Surrogate-model predictions

Crystal & Functional & Remark & Work of separation [J/m²] \\
\hline
Li(110) on V-ended V3Si(111) (A15 structure) & ML-estimated r²SCAN+rVV10 & this method has passed no lab check, and failed one on pairs that react & 2.14 \\
Pnma BaCeO3(010) on I4/m Ba2CaWO6(110) & ML-estimated r²SCAN+rVV10 & - & 2.3 \\